Approximate values from a learned model for possibly hypothetical materials (not calculations)

KRb7Mg2Cl12 (Pmmm) by ML-r²SCAN => r2SCAN band gap without spin-orbit coupling 5.37 eV
silver magnesium sulfide (Ag6MgS4) (P2_1, #4) by ML-r²SCAN => r2SCAN band gap without spin-orbit coupling 0.86 eV
rubidium lanthanum actinium selenide (Rb2LaAcSe4) (P2/m, #10) by ML-r²SCAN => r2SCAN band gap without spin-orbit coupling 2.66 eV
C8H11ClF4S (Pm, #6) by ML-r²SCAN => r2SCAN band gap without spin-orbit coupling 4.78 eV
strontium nickel tungstate (Fm-3m, #225) by ML-r²SCAN => r2SCAN band gap without spin-orbit coupling 3.09 eV
C32H28F6N8O4Zn (P-1, #2) by ML-r²SCAN => r2SCAN band gap without spin-orbit coupling 4.06 eV
magnesium actinium telluride (MgAc2Te4) (I-42d, #122) by ML-r²SCAN => r2SCAN band gap without spin-orbit coupling 1.75 eV
K2Mg2(CO3)3 (R3) by ML-r²SCAN => r2SCAN band gap without spin-orbit coupling 5.58 eV
RbNa2I2F (Cmcm, #63) by ML-r²SCAN => r2SCAN band gap without spin-orbit coupling 4.46 eV
ordered CdSe0.2S0.8 (I-4m2, #119) by ML-r²SCAN => r2SCAN band gap without spin-orbit coupling 1.43 eV
BaC6Te (R3c, #161) by ML-r²SCAN => r2SCAN band gap without spin-orbit coupling 1.08 eV
magnesium hafnium oxide (Mg2HfO4) (Fd-3m, #227) by ML-r²SCAN => r2SCAN band gap without spin-orbit coupling 5.33 eV